Task: estimate the ML-optB86b-vdW result for trigonal BSeCl (P-3m1).
Answer: formation energy per atom -0.48 eV atom⁻¹

Q: What does ML-HSE06 hybrid DFT give for orthorhombic RuFeZn4 (F222)?
A: The formation energy per atom is -0.08 eV atom⁻¹.

Q: What does ML-r²SCAN+rVV10 give for cubic Na9Cd7AgCl24 (P2_13)?
A: The formation energy per atom is -1.68 eV atom⁻¹.

Q: What does ML-r²SCAN+rVV10 give for tetragonal Sc4MgIn3 (I4/mmm)?
A: The formation energy per atom is -0.46 eV atom⁻¹.

Task: estimate the ML-r2SCAN meta-GGA result for rhombohedral InTaN (R-3m).
Answer: formation energy per atom -0.70 eV atom⁻¹

Q: What does ML-r2SCAN meta-GGA give for FeBe2Si (Pmc21)?
A: The formation energy per atom is -0.06 eV atom⁻¹.

Task: estimate the ML-r2SCAN meta-GGA result for monoclinic Cu4CdZnGe2S8 (P2/c).
Answer: formation energy per atom -0.51 eV atom⁻¹

Q: What does ML-r2SCAN meta-GGA give for tetragonal Ti2MoRh9 (P4/mmm)?
A: The formation energy per atom is -0.56 eV atom⁻¹.

Task: estimate the ML-r²SCAN+rVV10 result for SrS2 (P-62c).
Answer: formation energy per atom -1.59 eV atom⁻¹

Task: estimate the ML-r²SCAN+rVV10 result for Fr2PCl7 (Cmm2).
Answer: formation energy per atom -1.43 eV atom⁻¹

Q: What does ML-r2SCAN meta-GGA give for tetragonal Ba40Ga3Au21 (P4_2/mmc)?
A: The formation energy per atom is -0.58 eV atom⁻¹.

Q: What does ML-r2SCAN meta-GGA give for monoclinic V3P5 (Cm)?
A: The formation energy per atom is -0.68 eV atom⁻¹.